Machine-learning estimates, not calculations

1. o-HfO$_2$ [Pca2$_1$], pair made of substitutional Ca on the Hf site and Cr at an interstitial site (Ca$_\text{Hf}$–Cr$_\text{i}$): ML-predicted HSE06 binding energy E$_b$ (energy released on pairing) for neutral pair from neutral constituents 5.83 eV
2. 4H-CSi, pair made of substitutional vanadium on the Si site and substitutional Zr on the Si site: ML-HSE06 (remark: shallow levels aren't counted) (1+/0) donor level above the valence band 1.1 eV